Machine-learning estimates for possibly hypothetical materials (not simulated directly).

With ML-HSEsol, we obtain for MgCdSn2As4 (I-4) a static k value of 13.2.
Calculations on AgMg (110) on a NaCl (110) substrate with ML-r2SCAN+rVV10 (remark: this method failed a lab check) yield an interfacial cleavage energy of 0.44 J m⁻².
Calculations on Sn2AgHf (C2/m, No. 12) with ML-r2SCAN+rVV10 yield a predicted bandgap energy of 0.00 eV.
With ML-r2SCAN with HSE06's shift, we obtain for a-Hf–Zr–Al–O (15.9 at.% Hf, 11.1 at.% Zr, 7.6 at.% Al and 65.4 at.% O) (remark: a learned potential made the glass; this method failed a lab check) a predicted optical band gap (Tauc) of 5.34 eV.
With ML-r2SCAN+rVV10, we obtain for PdSr8Ba23O32 (P4/mmm, No. 123) a m_h of 2.02 mₑ.
With ML-r2SCAN, we obtain for Ga2CaSbO6 (R3, No. 146) a m_h of 6.5 mₑ.
Calculations on CrFeNiO4 (Imma, No. 74) with ML-r2SCAN+U and HSE06 yield a static k value of 11.2.
Calculations on a (0001) slab of Al3CoTa2 (P63/mmc, No. 194) with ML-r2SCAN yield a work function Φ of 4.19 eV.